{"formula": "Al2Ga2Si2GeTe3", "sg": "I-42d, #122", "xc": "ML-G0W0 with spin-orbit coupling", "predicted Eg [eV]": 1.42}
{"formula": "Na2MgCoF6", "sg": "P21/c", "xc": "ML-HSE06", "predicted Eg [eV]": 5.24}
{"formula": "BaPdSn2Si", "sg": "I4mm, #107", "xc": "ML-HSE06", "predicted Eg [eV]": 0.00}
{"formula": "Ba2Mg4ZnHgS8", "sg": "Fdd2, #43", "xc": "ML-HSE06", "predicted Eg [eV]": 3.26}